Estimated by a model fitted to DFT

{"formula": "4H-silicon carbide", "sg": "P63mc, No. 186", "case": "vanadium dopant on a silicon site neighboring a chlorine dopant on a silicon site", "xc": "surrogate HSE06 hybrid DFT", "remark": "shallow levels aren't counted", "(3+/2+) thermodynamic transition level above the valence band edge [eV]": 0.36}
{"formula": "hafnium oxide", "sg": "Pca21, No. 29", "case": "interstitial beryllium neighboring a sodium dopant on a hafnium site (Be_{i}–Na_{Hf})", "xc": "ML-estimated HSE06 hybrid DFT", "remark": "shallow levels aren't counted", "(3-/5-) thermodynamic transition level above the valence band edge [eV]": 5.97}
{"formula": "α-alumina", "case": "nickel dopant on an aluminum site neighboring a carbon dopant on an aluminum site (Ni_{Al}–C_{Al})", "xc": "ML-HSE06 hybrid DFT", "remark": "shallow levels aren't counted", "(3+/2+) thermodynamic transition level above the valence band edge [eV]": 0.08}